Values estimated by a neural network for possibly hypothetical materials (not simulated directly):

Calculations on Li2PtI6 (R-3, rhombohedral) with ML-r2SCAN+rVV10 yield a distance to the next valence band of 0.005 eV.
With ML-r2SCAN+rVV10, we obtain for Rb3TlCdSbH9S9 (P2_1/c, monoclinic) a distance to the next valence band of 0.001 eV.
Calculations on RbH2AsO4 (P21/m) with ML-DFT (r2SCAN) yield a distance to the next valence band of 0.002 eV.
With ML-DFT (r2SCAN), we obtain for Tb5MgCuGeS11 (P-1, triclinic) a distance to the next valence band of 0.007 eV.
With ML-r2SCAN+rVV10, we obtain for CsTlCdCl4 (I4mm, tetragonal) a distance to the next valence band of 0.316 eV.
Calculations on Ra4NbIn2SbO12 (P-3m1, trigonal) with ML-DFT (r2SCAN) yield a distance to the next valence band of 0.000 eV.
With ML-DFT (r2SCAN), we obtain for AcSrIO6 (P312, trigonal) a distance to the next valence band of 0.015 eV.
With ML-r2SCAN+rVV10, we obtain for TlCoSbBr6 (P3, trigonal) a distance to the next valence band of 0.247 eV.
With ML-r2SCAN+rVV10, we obtain for C12H6Br4 (C2/c) a distance to the next valence band of 0.003 eV.
Calculations on K2AgCl3 (Pmmn, orthorhombic) with ML-r2SCAN+rVV10 yield a distance to the next valence band of 0.002 eV.
With ML-r2SCAN+rVV10, we obtain for RbGaTe (Pmma) a distance to the next valence band of 0.532 eV.
Calculations on MgCoH3 (C2, monoclinic) with ML-DFT (r2SCAN) yield a distance to the next valence band of 0.385 eV.
Calculations on K3Li2AgI6 (P-1, triclinic) with ML-r2SCAN+rVV10 yield a distance to the next valence band of 0.019 eV.
Calculations on C9H11BrO6P (P-1, triclinic) with ML-r2SCAN+rVV10 yield a distance to the next valence band of 0.123 eV.
With ML-r2SCAN+rVV10, we obtain for Al2Se2S (I4_1md, tetragonal) a distance to the next valence band of 0.004 eV.
Calculations on Cs2Rb2B10O17 (C2/c, monoclinic) with ML-DFT (r2SCAN) yield a distance to the next valence band of 0.001 eV.
Calculations on Fr2GeI2Cl2 (I4/mmm, tetragonal) with ML-r2SCAN+rVV10 yield a distance to the next valence band of 1.579 eV.
With ML-DFT (r2SCAN), we obtain for TmAgTe2 (I41md) a distance to the next valence band of 0.033 eV.
Calculations on LaPtTaSe6 (P312, trigonal) with ML-DFT (r2SCAN) yield a distance to the next valence band of 0.067 eV.
Calculations on K2TiHF7 (P21/m) with ML-DFT (r2SCAN) yield a distance to the next valence band of 0.000 eV.
With ML-r2SCAN+rVV10, we obtain for K2LiMgCl5 (Cmc21) a distance to the next valence band of 0.003 eV.
Calculations on CsAgBrCl (P4/nmm, tetragonal) with ML-r2SCAN+rVV10 yield a distance to the next valence band of 0.002 eV.
With ML-DFT (r2SCAN), we obtain for CaMgIn2O5 (Pbam, orthorhombic) a distance to the next valence band of 0.001 eV.
Calculations on Sr6BeCd2P6 (P21/c) with ML-DFT (r2SCAN) yield a distance to the next valence band of 0.004 eV.